A fitted model's guesses for materials that may not exist (not first-principles results)

Calculations on Ta$_{30}$Co$_{2}$Pd$_{5}$Rh$_{3}$ (space group C222$_{1}$, no. 20) with ML-DFT-r2SCAN yield a plasma energy ħω_p of 2.45 eV. With ML-DFT-r2SCAN, we obtain for Sc$_{2}$Zn$_{4}$IrSi$_{3}$ (space group P$\bar{4}$m2, no. 115) a plasma energy ħω_p of 3.83 eV. With ML-DFT-r2SCAN, we obtain for YPd$_{2}$Ga$_{5}$ (space group Immm, no. 71) a plasma energy ħω_p of 5.22 eV. Calculations on Ba$_{8}$HfZn$_{2}$ (space group C2/m, no. 12) with ML-r2SCAN+rVV10 yield a plasma energy ħω_p of 1.34 eV.